compound & space group & functional & remark & result \\
\hline
amorphous Ni56Sc44 oxide & - & ML-r2SCAN with HSE06's shift & a learned potential made the glass; this method failed a lab check & n at 633 nm 2.07 \\
monoclinic BiAlIn$_2$Se$_6$ & C2/c, #15 & ML-r2SCAN+rVV10 shifted to the HSE06 gap & - & birefringence in the long-wavelength limit 0.18 \\